A fitted model's guesses for known or invented materials:

LaGa0.5Y0.5O3/LaGa0.75In0.25O3 interface on a (001) Ca0.5Pb0.5SnO3 substrate
functional: an ML model of a dielectric-dependent hybrid+SOC
remark: this method failed a lab check
electron barrier from LaGa0.5Y0.5O3 into LaGa0.75In0.25O3: -1.4 eV

C6H20N3O8P [P2_1, no. 4]
functional: ML-r2SCAN
rigidity modulus: 9 GPa

Hf(0001)/KBr(001)
functional: ML-r2SCAN+rVV10 with HSE06 band edges
n-type SBH: 1.4 eV

Fd-3m LaRu2(111) on F-43m GaAs(110)
functional: ML-r2SCAN+rVV10 with HSE06 band edges
remark: this method failed a lab check
n-type SBH: 0.7 eV

TlSbH2F8 [C2/m, no. 12]
functional: ML-r2SCAN+rVV10
bulk elastic modulus: 20 GPa

InSbGeO6 [P312, no. 149], temperature: 300
functional: ML-r2SCAN
average LTC at 300 K excluding isotope scattering, from r2SCAN Boltzmann transport calculations: 18 W/(m K)

In2Mo2W4N9 [P3, no. 143]
functional: ML-r2SCAN
intraband plasma frequency: 2.6 eV

K2SnSe2 [P2_1/c, no. 14], antimony on the tin site (Sb_Sn)
functional: an ML model of the study of a defect (r2SCAN+rVV10, against HSE06's band edges, with one trapped carrier's self-interaction removed)
remark: further charges may be stable
defect formation energy E_f (EF at midgap, most favorable chemical potentials): 0.6 eV